HfB₂ in contact with ZnO(101̄0); ML-r2SCAN meta-GGA; interface energy per unit area -1.00 J m⁻²
LuSbO₄ [No. 52]; ML-r2SCAN meta-GGA; mh 5.3 m0
MgV4Cr4FeO17 [C2/m]; ML-r2SCAN+U; shear modulus μ 71 GPa
melt-quenched amorphous SiYAlTiOxNy (Si:Y:Al:Ti = 40:36:18:6, O:N = 84:16); an ML model of a learned potential; mass density (ρ) 3.72 g/cm^3
(0001)-oriented KInO₃ surface [No. 163]; ML-r2SCAN meta-GGA; ionization potential (IP) 3.12 eV
CsCl-type ErMg(110)/vacancy-ordered double perovskite Cs₂ZrCl₆(111) contact; ML-r2SCAN+rVV10 with HSE06 band edges (remark: this method failed a lab check; 4f levels left out); electron Schottky barrier 0.36 eV
C₂₁H₁₅KO₂Se [No. 2]; ML-r2SCAN+rVV10; ΔHf -0.10 eV per atom
ZrRhCuGa [No. 216]; ML-r2SCAN meta-GGA; estimated E_gap 0.00 eV